Estimates, from a fitted model

For each compound: ML-estimated bulk modulus [GPa]; ML-estimated formation enthalpy [eV/atom]; ML-estimated modulus of elasticity [gigapascals]; ML-estimated nanoindentation hardness [GPa]
Ca3ErFe4O12 (calcium erbium iron oxide) is 170, -2.45, 210, 10.3
In2Si2Ba2O9 is 101, -2.86, 130, 6.8
YH3Br3N is 17.0, -1.27, 24, 1.01
Te0.6In3Se3.4 is 28.0, -0.60, 35, 1.72
LiAg3Ta2O6 is 112, -1.98, 110, 5.2
EuCO3F is 92, -2.77, 110, 6.1
MnCsS3 (manganese cesium sulfide) is 19.4, -0.99, 26, 1.66
Pbcm RbVSe3 is 17.3, -0.94, 20, 1.25
SrBRhO4 is 111, -2.33, 120, 8.1
F2 is 4.01, -0.22, 9, 0.52
P-1 Sr11V6O26 is 69, -3.07, 90, 4.55
Zr6AlGe0.06Si0.94C4 is 156, -0.96, 280, 7.7
NaGaS2 (sodium gallium sulfide) is 36.0, -1.18, 39, 1.71
lithium hexaboride (LiB6) is 155, -0.25, 310, 27.8
Co0.03Ni0.97C0.967 (cobalt nickel carbide) is 215, 0.13, 240, 10.2
Ce0.2La0.8N0.94 is 115, -1.61, 150, 11.0
ScGaS3 (scandium gallium sulfide) is 44.9, -1.56, 63, 3.20
ScNb2 is 117, -0.03, 75, 2.66
Pm4Eu6Ir6O27 (promethium europium iridium oxide) is 160, -2.53, 160, 9.4
samarium digermanate (Sm2Ge2O7) is 139, -2.91, 150, 8.3
Ca0.7Sr0.3F2 (calcium strontium fluoride) is 76, -4.23, 100, 1.81
ZrC2 (zirconium carbide) is 193, -0.48, 280, 18.6
CoO4Zr2 is 168, -3.08, 190, 11.0
Pmmn CrSCl is 19.4, -1.16, 47, 2.76